Tb3GaO6 (Cmc21) by ML-HSE => electronic part of the relative permittivity (ε_el) 3.71
Sr2Zn(BO3)2 (R-3m) by ML-HSE => electronic part of the relative permittivity (ε_el) 3.09
Ba3Tc2O8 (R-3m) by ML-HSE => electronic part of the relative permittivity (ε_el) 3.88
TlPaSe₃ (R3̄, #148) by ML-HSE06, on the structure from r²SCAN+rVV10 => ion-clamped dielectric constant from the HSE06 hybrid functional 7.61
GdOBr (P4/nmm) by ML-HSE => electronic part of the relative permittivity (ε_el) 4.08
molybdenum trioxide (P1̄, #2) by ML-r²SCAN => electronic part of the relative permittivity (ε_el) 5.25
Al₄Bi₂B₃NO₁₂ (P4mm, #99) by ML-r²SCAN+U and PBEsol+U => electronic part of the relative permittivity (ε_el) 4.09
Ca₃NbInSb₃Ru₃O₂₁ (P1̄, #2) by ML-HSE => electronic part of the relative permittivity (ε_el) 5.17
hafnium pyroarsenate (C2, #5) by ML-HSE => electronic part of the relative permittivity (ε_el) 3.01
La₇Tb₂NdAl₂Se₆O₁₂ (P1̄, #2) by ML-r²SCAN => high-frequency dielectric constant ε_∞ (r2SCAN) 5.37
trigonal cesium bismuth bromide by ML-HSE => electronic part of the relative permittivity (ε_el) 3.82
NaGaTe₂ (P4̄m2, #115) by ML-HSEsol => electronic part of the relative permittivity (ε_el) 6.64